Estimates for ideal, clean interfaces

PtAl (111) [P2₁3] on a SrBr₂ (100) [P4/n] substrate; estimated r²SCAN+rVV10 (remark: this method failed a lab check: work of separation); ideal work of separation: 0.8 J/m^2
I4/mmm In(001) on Fd-3m Ge(100); estimated r²SCAN+rVV10 (remark: this method failed a lab check: work of separation); ideal work of separation: 1.4 J/m^2
Fm-3m LaBi(100) on F-43m InSb(100); estimated r²SCAN+rVV10 (remark: this method failed a lab check: work of separation); ideal work of separation: 1 J/m^2
SnO₂ (100) [P4₂/mnm] on a SrCaSi (001) [Pnma] substrate; estimated r²SCAN+rVV10; ideal work of separation: 2.4 J/m^2
Pnnm CuSe2(010) on Pmc21 AlGaN2(110) [wurtzite (10-10)]; estimated r²SCAN+rVV10 (remark: this method failed a lab check: work of separation); ideal work of separation: 1.2 J/m^2
P63/mmc PdTe(0001) on P63/mmc Ti3AlC2(0001); estimated r²SCAN+rVV10; ideal work of separation: 3.8 J/m^2
Nb₃Sn (100) [Pm-3n] on a HfTe₅ (010) [Cmcm] substrate; estimated r²SCAN+rVV10; ideal work of separation: 1.8 J/m^2
P-6m2 TaN(10-10) on Cmcm FeAl6(001); estimated r²SCAN+rVV10; ideal work of separation: 2.1 J/m^2
V₂AlC (10-10) [P6₃/mmc] on a Pa (110) [I4/mmm] substrate; estimated r²SCAN+rVV10; ideal work of separation: 3.1 J/m^2
SrGa₄ (101) [I4/mmm] on a TiB₂ (10-11) [P6/mmm] substrate; estimated r²SCAN+rVV10; ideal work of separation: 2.5 J/m^2
Pm-3m SrHg(110) on Pnma Pt2Ge3(001); estimated r²SCAN+rVV10; ideal work of separation: 1.9 J/m^2
YZn (110) [Pm-3m] on a Ti₃InN (100) [Pm-3m] substrate; estimated r²SCAN+rVV10; ideal work of separation: 2.4 J/m^2
MgAu (100) [Pm-3m] on an AuSn₄ (010) [Ccce] substrate; estimated r²SCAN+rVV10; ideal work of separation: 1.5 J/m^2
Nb (100) [Im-3m] on a SrCN₂ (01-12) [R-3m] substrate; estimated r²SCAN+rVV10 (remark: this method failed a lab check: work of separation); ideal work of separation: 1.2 J/m^2
Y₂C (0001) [R-3m] on a La₂BiO₂ (101) [I4/mmm] substrate; estimated r²SCAN+rVV10; ideal work of separation: 1.8 J/m^2
PtSn (10-10) [P6₃/mmc] on a CeO₂ (111) [Fm-3m] substrate; estimated r²SCAN+rVV10 (remark: this method failed a lab check: work of separation); ideal work of separation: 0.9 J/m^2
Cr₃C (010) [Pnma] on a SrHg (110) [Pm-3m] substrate; estimated r²SCAN+rVV10; ideal work of separation: 2.6 J/m^2
SrTl (100) [Pm-3m] on a Nb (110) [Im-3m] substrate; estimated r²SCAN+rVV10; ideal work of separation: 2.3 J/m^2
BiTaO₄ (100) [Pnna] on a KAlF₄ (102) [P4/mbm] substrate; estimated r²SCAN+rVV10; ideal work of separation: 0.6 J/m^2
P63mc Ru7B3(0001) on Fm-3m VH2(111); estimated r²SCAN+rVV10; ideal work of separation: 3.7 J/m^2
NaBr (110) [Fm-3m] on a GeSe (100) [Pnma] substrate; estimated r²SCAN+rVV10; ideal work of separation: 0.2 J/m^2
Ag (001)/rutile-type SiO₂ (100); estimated r²SCAN+rVV10 (remark: this method failed a lab check: a work of adhesion's change between two substrates); ideal work of separation: 0.5 J/m^2
Ni₃Se₂ (10-11) [R32] on a BeTe (100) [F-43m] substrate; estimated r²SCAN+rVV10 (remark: this method failed a lab check: work of separation); ideal work of separation: 0.6 J/m^2
P63/mmc Zn(0001) on R-3m CdCl2(0001); estimated r²SCAN+rVV10 (remark: this method failed a lab check: work of separation); ideal work of separation: 0.3 J/m^2